# ML estimates for possibly hypothetical materials (not first-principles results)

[ML-r2SCAN] CaSn2O5 (P-1, no. 2): predicted band gap = 2.49 eV
[ML-r²SCAN+rVV10] Al8Si9Sb4Mo12P3 (I4/mmm, no. 139): predicted band gap = 0.00 eV
[ML-r2SCAN] AcSc3N4 (P4/nmm): predicted band gap = 0.10 eV
[ML-r²SCAN+U+rVV10] Ta2InFeS4O2 (Cm, no. 8): predicted band gap = 0.11 eV